Output of a DFT surrogate for real and hypothetical materials

a film of cubic LiGa(110) on cubic cesium zirconium chloride (110) was studied in ML-r2SCAN+rVV10 with HSE06 band edges (remark: this method failed a lab check), where its E_c − E_F at the interface equals 0.51 eV.

Within ML-r2SCAN+rVV10 with HSE06 band edges, P-6m2 WN(0001) on F-43m ZnS(110) (remark: this method failed a lab check) is found to have an E_c − E_F at the interface of 0.77 eV.

Within ML-r2SCAN+rVV10 with HSE06 band edges, a film of cubic titanium carbide (100) on tetragonal Ca4Bi2O(001) (remark: this method failed a lab check) is found to have an E_c − E_F at the interface of 1.25 eV.

Within ML-r2SCAN+rVV10 with HSE06 band edges, a film of cubic silver(110) on hexagonal aluminum nitride (11-20) (remark: this method failed a lab check) is found to have an E_c − E_F at the interface of 2.80 eV.

Pm-3m Cu3Au(110) on F-43m BeTe(110) was studied in ML-r2SCAN+rVV10 with HSE06 band edges (remark: this method failed a lab check), where its E_c − E_F at the interface equals 1.50 eV.

a film of trigonal platinum diselenide (0001) on tetragonal HgCdTe2(100) [zincblende (110)] was studied in ML-r2SCAN+rVV10 with HSE06 band edges (remark: this method failed a lab check), where its E_c − E_F at the interface equals 0.04 eV.

Within ML-r2SCAN+rVV10 with HSE06 band edges, Pnma Co2Si(001) on I4/mmm Ba2HfS4(001) (remark: this method failed a lab check) is found to have an E_c − E_F at the interface of -0.62 eV.

Within ML-r2SCAN+rVV10 with HSE06 band edges, a film of orthorhombic palladium monosilicide (011) on cubic rubidium hexachloroplumbate (100) (remark: this method failed a lab check) is found to have an E_c − E_F at the interface of 0.32 eV.

a film of trigonal titanium diselenide (0001) on cubic lead polonide (111) was studied in ML-r2SCAN+rVV10 with HSE06 band edges (remark: this method failed a lab check), where its E_c − E_F at the interface equals 0.39 eV.

Within ML-r2SCAN+rVV10 with HSE06 band edges, a film of hexagonal hafnium(10-10) on monoclinic CuNbO3(021) (remark: this method failed a lab check) is found to have an E_c − E_F at the interface of 0.30 eV.

Immm Nb3B4(001) on P3121 GeO2(10-11) was studied in ML-r2SCAN+rVV10 with HSE06 band edges (remark: this method failed a lab check), where its E_c − E_F at the interface equals 0.39 eV.

Within ML-r2SCAN+rVV10 with HSE06 band edges, a film of tetragonal ruthenium dioxide (110) on hexagonal molybdenum diselenide (0001) (remark: this method failed a lab check) is found to have an E_c − E_F at the interface of 1.14 eV.

a film of cubic gold(100) on orthorhombic Ba3P4(110) was studied in ML-r2SCAN+rVV10 with HSE06 band edges (remark: this method failed a lab check), where its E_c − E_F at the interface equals 0.47 eV.

a film of orthorhombic FeAl6(100) on tetragonal Ba2ZnN2(110) was studied in ML-r2SCAN+rVV10 with HSE06 band edges (remark: this method failed a lab check), where its E_c − E_F at the interface equals -0.09 eV.

a film of hexagonal dihafnium sulfide (10-12) on cubic calcium oxide (100) was studied in ML-r2SCAN+rVV10 with HSE06 band edges (remark: this method failed a lab check), where its E_c − E_F at the interface equals 0.77 eV.

Within ML-r2SCAN+rVV10 with HSE06 band edges, P63/mcm Zr5Al3C(0001) on R-3m BaNiF6(11-20) (remark: this method failed a lab check) is found to have an E_c − E_F at the interface of 0.49 eV.

a film of cubic platinum(111) on orthorhombic magnesium niobate (100) was studied in ML-r2SCAN+rVV10 with HSE06 band edges (remark: this method failed a lab check), where its E_c − E_F at the interface equals 2.78 eV.

Within ML-r2SCAN+rVV10 with HSE06 band edges, a film of hexagonal niobium diselenide (0001) on silicon carbide (111)B [F-43m] (remark: this method failed a lab check) is found to have an E_c − E_F at the interface of 1.22 eV.

Within ML-r2SCAN+rVV10 with HSE06 band edges, a film of cubic yttrium dihydride (111) on tetragonal K2HgO2(110) (remark: this method failed a lab check) is found to have an E_c − E_F at the interface of 0.45 eV.

Within ML-r2SCAN+rVV10 with HSE06 band edges, a film of hexagonal Y5Si3(10-10) on cubic barium selenide (100) (remark: this method failed a lab check) is found to have an E_c − E_F at the interface of 0.18 eV.

Within ML-r2SCAN+rVV10 with HSE06 band edges, a film of cubic platinum(110) on tetragonal palladium(II) selenide (001) (remark: this method failed a lab check) is found to have an E_c − E_F at the interface of 0.17 eV.

Within ML-r2SCAN+rVV10 with HSE06 band edges, a film of monoclinic Nb6C5(11-1) on trigonal SrZn2As2(0001) (remark: this method failed a lab check) is found to have an E_c − E_F at the interface of 0.47 eV.

Within ML-r2SCAN+rVV10 with HSE06 band edges, a film of cubic cesium(100) on trigonal hafnium diselenide (0001) (remark: this method failed a lab check) is found to have an E_c − E_F at the interface of 0.20 eV.

a film of hexagonal beryllium(0001) on cubic gallium phosphide (110) was studied in ML-r2SCAN+rVV10 with HSE06 band edges (remark: this method failed a lab check), where its E_c − E_F at the interface equals 0.86 eV.